Estimates for ideal, clean interfaces

monoclinic NbTe$_2$ (20-1) on a hexagonal Ru (0001) substrate | ML-r2SCAN+rVV10 | work of separation 1.92 J/m²
orthorhombic Li$_3$PO$_4$ (100) on a tetragonal ZrSiO$_4$ (110) substrate | ML-r2SCAN+rVV10 | work of separation 0.5 J/m²
tetragonal V$_3$B$_2$ (110) on a monoclinic Te$_2$O$_5$ (100) substrate | ML-r2SCAN+rVV10 (remark: this method failed a lab check: work of separation) | work of separation 5.99 J/m²
hexagonal Ni$_3$N (0001) on a tetragonal In (110) substrate | ML-r2SCAN+rVV10 | work of separation 2.84 J/m²
hexagonal Co (0001) on a trigonal BaMg$_2$Sb$_2$ (0001) substrate | ML-r2SCAN+rVV10 (remark: this method failed a lab check: work of separation) | work of separation 1.68 J/m²
hexagonal ThNi$_2$ (0001) on a monoclinic CoGe (110) substrate | ML-r2SCAN+rVV10 | work of separation 3.9 J/m²
rhombohedral PdCoO$_2$ (01-15) on a tetragonal NbPd$_3$ (112) substrate | ML-r2SCAN+rVV10 | work of separation 3.16 J/m²
P6/mmm MgB2(0001) on Fm-3m Pt(111) | ML-r2SCAN+rVV10 | work of separation 4.46 J/m²
cubic MgAu (111) on an orthorhombic PdSi (101) substrate | ML-r2SCAN+rVV10 | work of separation 2.2 J/m²
tetragonal Hf$_5$Te$_4$ (100) on a cubic CuCl (110) substrate | ML-r2SCAN+rVV10 (remark: this method failed a lab check: work of separation) | work of separation 1.08 J/m²
tetragonal Hf$_2$Si (211) on a cubic Cu (111) substrate | ML-r2SCAN+rVV10 | work of separation 3.45 J/m²
Fm-3m PbS(111) on P63/mmc WS2(0001) | ML-r2SCAN+rVV10 | work of separation 0.25 J/m²
cubic V$_3$Si (100) on a cubic MgCu$_2$ (110) substrate | ML-r2SCAN+rVV10 | work of separation 3.27 J/m²
cubic FeCo (110) on a tetragonal RuIn$_3$ (101) substrate | ML-r2SCAN+rVV10 (remark: this method failed a lab check: work of separation) | work of separation 2.63 J/m²
Fe(110) on Ti2N(111) (anti-rutile structure) | ML-r2SCAN+rVV10 (remark: this method has passed no lab check, and failed one on pairs that react) | work of separation 3.59 J/m²
Zn (0001)/B-terminated rhombohedral MoB2-type MoB$_2$ (0001) interface | ML-r2SCAN+rVV10 (remark: this method has passed no lab check, and failed one on pairs that react) | work of separation 1.65 J/m²